Surrogate-model predictions for materials that may not exist (not simulated directly):

Within ML-r2SCAN shifted to the HSE06 gap, MnHfCaO5 in P-1 is found to have a photon energy at which the direct absorption coefficient reaches 1 μm⁻¹ of 3.5 eV.
Within ML-r2SCAN+rVV10 shifted to the HSE06 gap, FeFrSe2 in Immm is found to have a photon energy at which the direct absorption coefficient reaches 1 μm⁻¹ of 2.3 eV.